Estimates, from a fitted model

# ML-estimated coefficient of thermal expansion [10⁻⁶ K⁻¹]; ML-estimated bulk modulus [gigapascals]; ML-estimated highest phonon frequency [cm⁻¹]
Ca6 H9 N10 Nb3 Si3 is 11 70 2028
Be1 O13 Pd3 Se4 is 16 29.6 916
scandium aluminum nitride (Sc₀.₁₁Al₀.₈₉N) is 4.6 190 819
B1 S3 Y1 is 11 65 863
LaSi₀.₅As₀.₅ is 11 71 294
Al6 Ge6 O27 Sm2 Sr3 is 5.9 97 946
Lu-V-In compound LuV₆In₆ is 11 114 294
As1 B1 O3 Sr3 is 14 55 1263
LiCd4B3O9 is 12 96 1297
Zr-Rh compound ZrRh₂ is 9 205 272
B1 K1 O4 Si1 is 14 74 1168
Sc4Si6C3 is 9 125 651
Al1.002Fe0.0029Sb0.0002HO2 (Pnma) is 9 146 2139
Pb1 S4 Se1 is 18 24.0 462
lutetium praseodymium vanadium oxide (Lu₀.₉₉₅Pr₀.₀₀₅VO₄) is 4.7 145 899
HCl₀.₉₅F₀.₀₅ (Fm3̄m) is 42 6.4 2029
nickel boride (Ni₅B₂) is 11 238 642
V-Sn compound V₁.₄Sn₂.₆ is 15 78 259
Sr-Ca-Sn compound Sr₀.₈₅Ca₀.₁₅Sn₂ is 19 36.6 177
strontium yttrium gallium oxide (Sr₀.₂Y₂.₈GaO₆) is 10 149 705
iron telluride (Fe₅Te₈) is 18 47.2 249
praseodymium palladium selenide (PrPd₃Se₄) is 12 94 228
cesium titanium nickel oxide (Cs₀.₉₄Ti₀.₂₆Ni₀.₇₄O₂) is 18 56 745
LaCoP3 is 11 120 427
holmium gallium silicide (Ho₂Ga₃Si₂) is 14 88 331
niobium aluminum gallium carbide (Nb₂Al₀.₉₆Ga₀.₀₄C) is 8 179 635
KCa3FeS3O14 is 11 61 1185
NaYbW2O8 is 10 118 945
Pd-Ir compound Pd₀.₄₃Ir₀.₅₇ is 8 276 220
Ce1 Ge1 O4 is 5.9 171 760
Li₀.₈₅Mn₀.₀₇₁₂Mg₀.₀₀₃₇TaO₃ is 10 146 909
Yb₀.₀₅Ho₀.₉₅PO₄ is 5.7 157 1066